Q: What does ML-r2SCAN+rVV10 with HSE06 band edges give for I-42d SiO2(100) on P63/mmc BaAgP(10-12)?
A: The valence offset (film less substrate) is -5.13 eV.

Task: estimate the ML-r2SCAN+rVV10 result for amorphous Si83P17 oxide (remark: a learned potential made the glass).
Answer: formation energy -2.83 eV/atom

Task: estimate the ML-DFT-r2SCAN result for tetragonal Ag9Cu2Rh [P4/mmm].
Answer: estimated band gap 0.00 eV

Task: estimate the ML-DFT-r2SCAN result for YScPt2Al [I-4m2].
Answer: plasma frequency 4.03 eV